Surrogate-model predictions for materials that may not exist (not calculations)

crystal; symmetry; case; functional; remark; result
Rb2Ni3S6; Pma2, no. 28; -; ML-r²SCAN; -; E_f -0.70 eV/atom
Li3Ga2O3(LaO3); Cmc21, no. 36; -; ML-r²SCAN+rVV10; -; E_f -2.53 eV/atom
SnSiO4; F-43m; interstitial H; ML-HSE06; further charges may be stable; (0/-) thermodynamic transition level above the valence band edge 4.25 eV
Pnnm FeP2(101) on Im-3m Nb(100); -; -; ML-r²SCAN+rVV10; this method failed a lab check; W_sep 4.51 J m-2
film of Ce(001) on La2SiO5(−101); -; -; ML-r²SCAN+rVV10 with HSE06 band edges; -; Ec − EF at the interface 1.55 eV
Fe2TaAl; Fm-3m; (110) surface, from the bulk band edges; ML-r²SCAN; -; ionization energy 4.82 eV
BaCuF5; Immm; -; ML-HSE06; -; ε∞ 2.68
CuAl3O2N2; P63; -; ML-r²SCAN+rVV10; -; conduction-band effective mass 0.49 m_0
Pr4GeTeS2; P2/m; -; ML-r²SCAN; -; modulus of rigidity 42.1 GPa
C18H14N2O4; P-1, no. 2; antisite C on the H sublattice, at the allowed chemical potentials that minimize its formation energy; ML-r²SCAN with HSE06 band edges; further charges may be stable; formation energy with the Fermi level at midgap 1.40 eV
ZnNbVO6; C2/m, no. 12; -; ML-r²SCAN, with HSE06's ε∞; -; low-frequency dielectric constant 28.4
Rh(HSeO3)2·2H2O; P21/c; -; ML-r²SCAN+U+rVV10; -; conduction-band effective mass 10.7 m_0